Machine-learning estimates, not calculations

ML-estimated r2SCAN+rVV10 gives the Nb4AlC3(0001)/chromium aluminum carbide (0001) interface a work of separation of 5.22 J m⁻².
ML-estimated r2SCAN+rVV10 gives the chromium aluminum carbide (10-10)/Ba2Nb5O9(001) interface a work of separation of 1.22 J m⁻².
ML-estimated r2SCAN+rVV10 gives Pm-3m HoTl(100) on Fm-3m MgS(100) (remark: this method failed a lab check: work of separation) a work of separation of 1.46 J m⁻².
ML-estimated r2SCAN+rVV10 gives the calcium titanate (001)/gallium phosphide (110) interface a work of separation of 1.23 J m⁻².
ML-estimated r2SCAN+rVV10 predicts that the ScPt(110)/orthorhombic cesium lead bromide (010) interface (remark: this method failed a lab check: work of separation) has a work of separation of 1.09 J m⁻².
ML-estimated r2SCAN+rVV10 predicts that P6/mmm TaB2(0001) on Pnma BaH2(001) (remark: this method failed a lab check: work of separation) has a work of separation of 1.25 J m⁻².
ML-estimated r2SCAN+rVV10 gives the V2GaC(10-10)/Nb3Pt(110) interface a work of separation of 3.16 J m⁻².
ML-estimated r2SCAN+rVV10 gives R-3c Zr3O(10-11) on Pm-3m HfIr3(100) a work of separation of 5.56 J m⁻².